Estimates for ideal, clean interfaces

With ML-estimated r²SCAN+rVV10, we obtain for C2/m Pt3Si(11-1) on Pnma LaBO3(011) (remark: this method failed a lab check: work of separation) a W_sep of 1.1 J m-2.
With ML-estimated r²SCAN+rVV10, we obtain for tantalum arsenide (103) [I4_1md] on K2PtS2 (011) [Immm] (remark: this method failed a lab check: work of separation) a W_sep of 0.4 J m-2.